Compound; Method; Energy per unit interface area [J m-2]
film of PtBi2 on AlGaN2(10-10); ML-DFT (r2SCAN); 2.10
film of RhTe on c-BN(110); ML-DFT (r2SCAN); 3.30
film of Fe5Si3 on Si(001); ML-DFT (r2SCAN); 1.96
film of Zr5Si3 on InAs(110); ML-DFT (r2SCAN); 0.14
film of PtIn2 on CdZnTe2(110); ML-DFT (r2SCAN); 0.76
TaSi2 on c-BN(110); ML-DFT (r2SCAN); 4.03
film of V3Pt on AlN(0001); ML-DFT (r2SCAN); 2.45
film of PdIn on Si(111); ML-DFT (r2SCAN); 0.50
film of HfSi2 on H-terminated diamond(111); ML-DFT (r2SCAN); 0.54
film of Y2C on ZnSe(110); ML-DFT (r2SCAN); -2.11
film of Mg2Au on diamond(110); ML-DFT (r2SCAN); 4.14
MgGa2 on In2AsP(110); ML-DFT (r2SCAN); 0.34
film of ZrSi2 on AlAs(110); ML-DFT (r2SCAN); 0.78
film of YC2 on Ga2AsP(001); ML-DFT (r2SCAN); -0.24
film of HfGa3 on 3C-SiC(001); ML-DFT (r2SCAN); 2.11
film of NiSi on GaN(0001); ML-DFT (r2SCAN); 1.32
film of VPd3 on ZnTe(001); ML-DFT (r2SCAN); 0.60
film of La4Rh3 on Ge(111); ML-DFT (r2SCAN); -0.71
film of NbIr on GaN(10-10); ML-DFT (r2SCAN); 1.43
film of IrSi on AlAs(110); ML-DFT (r2SCAN); 1.33
La2Ni3 on Si(001), with segregated P; ML-DFT (r2SCAN); -1.33
film of Ni3Sb on Ge(111); ML-DFT (r2SCAN); 0.25
film of Pt7Cu on GaAs(001); ML-DFT (r2SCAN); -0.18
film of Sb on Ga2AsSb(110); ML-DFT (r2SCAN); 0.50
film of SrGe on AlGaN2(000-1); ML-DFT (r2SCAN); 1.41
film of MoN on InAlAs2(001); ML-DFT (r2SCAN); -2.62
film of W2B on AlGaN2(10-10); ML-DFT (r2SCAN); 2.64
ZrCu5 on GaP(001); ML-DFT (r2SCAN); 0.39
film of Eu on InAlP2(110); ML-DFT (r2SCAN); -2.39
film of TaN on In2AsP(110); ML-DFT (r2SCAN); -0.33
CuGa2 on β-Ga2O3(-201); ML-DFT (r2SCAN); 0.98
film of NbN on ZnSe(001); ML-DFT (r2SCAN); 0.15